Machine-learning estimates, not calculations

- cubic Ba3SnO(100)/orthorhombic LaGaO3(100) interface: surrogate r2SCAN+rVV10 (remark: this method failed a lab check: work of separation) work of separation W_sep 1.41 J m⁻²
- Pnma Ir2Si(001) on Pm-3m TlCl(100): surrogate r2SCAN+rVV10 (remark: this method failed a lab check: work of separation) work of separation W_sep 0.95 J m⁻²
- cubic Cu3Au(100)/orthorhombic PtSi(100) interface: surrogate r2SCAN+rVV10 work of separation W_sep 3.23 J m⁻²
- P42/mnm CrO2(100) on P4/mmm TaRu(101): surrogate r2SCAN+rVV10 work of separation W_sep 3.7 J m⁻²